Surrogate-model predictions

Q: What does ML-predicted DFT-HSE06 give for the Mn<sub>i</sub>–Be<sub>Si</sub> complex in 4H-silicon carbide?
A: The pair binding energy ((Be<sub>Si</sub>–Mn<sub>i</sub>)′ formed from Be<sub>Si</sub>′′ + Mn<sub>i</sub><sup>•</sup>, energy released on pairing) is 2.4 eV.